Estimated by a model fitted to DFT

P6_3mc ZnO(11-20)/Pbcn CaNb2O6(100) interface by ML-predicted r²SCAN+rVV10 => interfacial work of separation 1.22 J/m2
Cc Cu2GeS3(010)/R-3m NaRhO2(10-14) interface by ML-predicted r²SCAN+rVV10 => interfacial work of separation 1.33 J/m2
Pm-3m LaPd3(100)/Cmcm TaB(001) interface by ML-predicted r²SCAN+rVV10 => interfacial work of separation 4.23 J/m2
Fm-3m ZrB12(111)/Pmmn Ag3Sn(100) interface by ML-predicted r²SCAN+rVV10 => interfacial work of separation 2.05 J/m2
P6_222 NbGe2(10-10)/R-3m AgInO2(01-12) interface by ML-predicted r²SCAN+rVV10 (remark: this method failed a lab check: work of separation) => interfacial work of separation 1.94 J/m2
Nb2O5(111) covered by V(110) by ML-predicted r²SCAN+rVV10 (remark: this method failed a lab check: a work of adhesion's change between two substrates) => interfacial work of separation 3.29 J/m2
Im-3m Cs(100)/P6_3/mmc Hf(0001) interface by ML-predicted r²SCAN+rVV10 => interfacial work of separation 0.98 J/m2
I4/mmm MoSi2(101)/C2/m CuAl(11-2) interface by ML-predicted r²SCAN+rVV10 => interfacial work of separation 2.99 J/m2
P2_1 HfZrO4(001) [ferroelectric hafnia (100)]/I4/mmm Ba2HfS4(001) interface by ML-predicted r²SCAN+rVV10 => interfacial work of separation 0.98 J/m2
Fm-3m HfC(100)/P6_3/mmc Mg(0001) interface by ML-predicted r²SCAN+rVV10 => interfacial work of separation 1.52 J/m2
RhSi(110) covered by RuAl(110) by ML-predicted r²SCAN+rVV10 (remark: this method has passed no lab check, and failed one on pairs that react) => interfacial work of separation 3.59 J/m2
KBr(110) covered by Cd(0001) by ML-predicted r²SCAN+rVV10 (remark: this method failed a lab check: a work of adhesion's change between two substrates) => interfacial work of separation 0.32 J/m2